Within an ML model of a dielectric-dependent hybrid + SOC, the junction between YLuO₃ and PbZr₀.₇₅Ti₀.₂₅O₃, pseudomorphic on K₀.₅Na₀.₅NbO₃(001) (remark: this method failed a lab check) is found to have a barrier height for holes going from YLuO₃ to PbZr₀.₇₅Ti₀.₂₅O₃ of -0.42 eV. SrHfO3/NaNbO3 on K0.5Ag0.5NbO3(001) was studied in an ML model of a dielectric-dependent hybrid + SOC (remark: this method failed a lab check), where its barrier height for holes going from SrHfO₃ to NaNbO₃ equals -0.44 eV. BaZrO3/Ba0.5Pb0.5TiO3 on KNbO3(001) was studied in an ML model of a dielectric-dependent hybrid + SOC (remark: this method failed a lab check), where its barrier height for holes going from BaZrO₃ to Ba₀.₅Pb₀.₅TiO₃ equals -1.17 eV. the junction between K₀.₅Ag₀.₅TaO₃ and Sr₀.₅Ca₀.₅Sn₀.₂₅Ti₀.₇₅O₃, pseudomorphic on BaTiO₃(001) was studied in an ML model of a dielectric-dependent hybrid + SOC (remark: this method failed a lab check), where its barrier height for holes going from K₀.₅Ag₀.₅TaO₃ to Sr₀.₅Ca₀.₅Sn₀.₂₅Ti₀.₇₅O₃ equals 0.22 eV.